Estimated by a model fitted to DFT

crystal & system & functional & binding energy (Hf_Sn• + Li_Sn• ⇌ (Hf_Sn-Li_Sn)••, energy released on pairing) [eV] \\
\hline
tetragonal rutile SnO₂ & Hf–Li complex (HfSn–LiSn) & surrogate HSE06 & 0.79 \\